Rough figures, taken from calculations and perturbed at random.

Turning to WS2 on SnSe2, the approximate r2SCAN+rVV10 with HSE06 band edges barrier height for electrons going from SnSe2 to WS2 amounts to about 1.08 eV.
In the case of a nearest-neighbor N_O–Hf_Al pair in rhombohedral lanthanum aluminate (R-3c, no. 167), the metastable (+2/+3) thermodynamic transition level above the valence band edge from approximate r2SCAN meta-GGA is about -0.14 eV.
For reference, the approximate HSE06 hybrid DFT Eb (V_Zr (q = +1) + H_i (q = +1) → (V_Zr–H_i) (q = +2), > 0 is attractive) for a nearest-neighbor H_i–V_Zr pair in tetragonal zirconium silicate (I4_1/amd, no. 141) (remark: the host may rearrange around v_Zr–H_i(+2); a lower state of v_Zr–H_i(+2) may be missing; the host may rearrange around v_Zr(+1); a lower state of v_Zr(+1) may be missing) is about 1.09 eV.
The short answer is that the approximate r2SCAN meta-GGA lowest site segregation energy ΔE_seg for the Mo impurity in Cu at T = 750 K is -0.34 eV.
For the energy for Sb-site substitution in the GaSb interior with respect to the main interfacial site for substitutional N on the Sb site at the InAs/GaSb(001) interface (1.33×10¹⁴ cm⁻²), the approximate HSE06 hybrid DFT value is about 0.26 eV.
For wide model 3 of the a-Ti0.50(Si,Ge)0.50/Si0.5Ge0.5 interface with Se_Ge in plane 5 (site 8, first shell of 1 Ge and 3 Si), the approximate r2SCAN (VASP, relaxed, k points: 3) ΦBn shift is about -0.5 eV.
The approximate HSE06 hybrid DFT functional places the Eb (F_O (q = +1) + O_i (q = -2) → (F_O–O_i) (q = -1), > 0 is attractive) for a nearest-neighbor O_i–F_O pair in hexagonal lanthanum oxide (P-3m1, no. 164) (remark: F_O–O_i(-1) has rearranged away from the named sites) at about 1.1 eV.
What does approximate HSE06 hybrid DFT give for the Eb (C_N (q = 0) + Zr_Al (q = +1) → (C_N–Zr_Al) (q = +1), > 0 is attractive) of a nearest-neighbor Zr_Al–C_N pair in wurtzite aluminum nitride? 0.5 eV.
The approximate HSE06 hybrid DFT Eb (Fermi level in the middle of the gap, > 0 is attractive) for a nearest-neighbor O_i–Ta_Zr pair in monoclinic zirconia is about 0.4 eV.
For crystalline TiZrN2 in contact with Al2O3, interfacial oxygen 4.5 nm⁻² (remark: a learned potential made the glass), the W_sep (unrelaxed) at the approximate r2SCAN meta-GGA level of theory is 3.70 J/m2.
Using approximate r2SCAN+rVV10, we find that the work of separation W_sep for BaMg2As2 (0001)/MgF2 (100) is about 0.03 J/m2.
Density functional theory with approximate r2SCAN meta-GGA puts the free energy of grain boundary segregation for the Ta impurity in Au at T = 700 K at -0.32 eV.
Next is Mn migration by the vacancy mechanism in Au (Fm-3m, fcc, on Au's site, paired with a vacancy of Au), where approximate r2SCAN meta-GGA puts the Arrhenius activation energy for diffusion at 1.07 eV.
Estimated Eb (Fermi level at the conduction band minimum, > 0 is attractive) for a nearest-neighbor Ga_Zn–Ga_Zn pair in wurtzite zinc oxide (approximate HSE06 hybrid DFT): -0.6 eV.
Result for Ir Σ7(123) GB + S_Ir (tight site), approximate r2SCAN meta-GGA level, grain boundary segregation energy per defect: -0.04 eV.
